Learned estimates of DFT results:

Y12Sc4As3PS8 (Cm) by ML-vdW-DF3-opt2 → predicted band-gap energy 0.0 eV